Surrogate-model predictions

Within estimated HSE06, a complex of P at a Si site and interstitial K in α-quartz SiO2 (P3221) is found to have a binding energy (positive if they attract) (between neutral defects) of 3.98 eV.

Ca on Al's site next to Ta on Al's site in α-Al2O3 was studied in surrogate HSE06, where its binding energy of the complex formed via Ca_Al(-1) + Ta_Al(0) → Ca_Al–Ta_Al(-1) equals 0.27 eV.

Within ML-predicted HSE06, Sn in place of one Ga atom paired with Zr substituting for Ga in zinc-blende GaAs is found to have a neutral-state association energy of -0.26 eV.

A single In atom replacing Zr and the Cl_O substitutional defect side by side in m-ZrO2 was studied in ML-estimated HSE06, where its charge-neutral pair binding energy equals 5.14 eV.

Within ML-r2SCAN, Se interstitial [+2] in Hf0.5Zr0.5O2 in hafnia's polar orthorhombic form, with Hf and Zr in alternate (001) planes is found to have a migration barrier of 1.5 eV.

Within estimated HSE06, C on the Zn sublattice as a nearest neighbour of the Fe interstitial in wurtzite ZnO (P63mc) is found to have a binding energy (positive if they attract) (Fermi level at the conduction band's bottom) of 1.98 eV.

Within ML-HSE06, the Se_C substitutional defect adjacent to the Ge-on-C substitution in diamond (C) is found to have a fixed-charge binding energy for Ge_C(0) + Se_C(+1) → Ge_C–Se_C(+1) of -0.95 eV.

Vacancy-assisted As on Se sites (with V_Se) in charge state -1 in zinc-blende ZnSe was studied in ML-estimated HSE06, where its activation energy for migration equals 2.39 eV.

Within ML-HSE06, the Li interstitial as a nearest neighbour of Mg at a site normally held by Hf in ferroelectric orthorhombic HfO2 is found to have a binding energy (positive if they attract) (Mg_Hf(-2) + Li_i(+1) → Mg_Hf–Li_i(-1)) of 1.04 eV.

Within estimated r2SCAN, F migration by the vacancy mechanism in ZnTe (F-43m) (zinc-blende, on Te's site, paired with a vacancy of Te, charge -1) is found to have a migration barrier of 1.98 eV.

The first-neighbour pair formed by Sn on the Mg sublattice and Zr substituting for Mg in MgO (Fm-3m) was studied in estimated HSE06 (remark: shallow levels aren't counted), where its position of the +1/0 level above the VBM equals 5.4 eV.

Within surrogate HSE06, hafnium at the aluminum position paired with a vanadium interstitial in AlN (remark: shallow levels aren't counted) is found to have an Ec − ε(2+/3+) of 3.65 eV.

Within estimated HSE06, the 1NN complex of Y occupying one In site with one Co atom in an interstitial position in zinc-blende InP is found to have a binding energy (positive if they attract) (Y_In(0) + Co_i(+2) → Y_In–Co_i(+2)) of 0.13 eV.

Interstitial Cr directly beside a single Mn interstitial in beta-Ga2O3 was studied in ML-predicted HSE06, where its neutral binding energy equals 0.61 eV.

Re migration by the vacancy mechanism in SiC (F-43m) (3C, on C's site, paired with a vacancy of C, charge +2) was studied in ML-estimated HSE06, where its migration energy equals 6 eV.

A complex of one Si atom in an interstitial position and the Fe interstitial at nearest-neighbour separation in silicon was studied in surrogate HSE06, where its binding energy of the complex formed via Fe_i(0) + Si_i(-1) → Fe_i–Si_i(-1) equals 1.55 eV.

Within ML-HSE06, the Li_i-O_i complex in cubic Y2O3 is found to have a binding energy (positive if they attract) (Li_i(+1) + O_i(+1) → Li_i–O_i(+2)) of -0.22 eV.

Within ML-estimated r2SCAN, Pt in interstitial configuration with charge +2 in SnO (tetragonal) is found to have a hopping barrier for long-range diffusion of 0.98 eV.

Within surrogate HSE06, the 1NN complex of I at a site normally held by Te with Cl on the Te sublattice in zinc-blende CdTe (F-43m) is found to have a binding energy (positive if they attract) (between neutral defects) of -0.13 eV.

Within surrogate HSE06, Al on Si's site next to interstitial F in Si2N2O (Cmc21) is found to have a charge-conserving binding energy for Al_Si(0) + F_i(0) → Al_Si–F_i(0) of 1.36 eV.

Within estimated HSE06, the 0 state of diffusing W interstitials in GaN (P63mc) (wurtzite) is found to have a migration barrier of 1.68 eV.

Ga occupying one Zn site next to Si occupying one S site in cubic ZnS was studied in ML-estimated HSE06, where its binding energy at E_F = the valence band's top equals -0.3 eV.

Within ML-estimated r2SCAN, interstitial Te atoms [+2] in wurtzite BeO is found to have a migration enthalpy of 2.33 eV.

One Ti atom in place of a host B atom in the first coordination shell of the Li_i defect in bulk hexagonal BN was studied in ML-predicted HSE06 (remark: shallow levels aren't counted), where its (+2/+1) level measured from the valence band maximum equals 1.58 eV.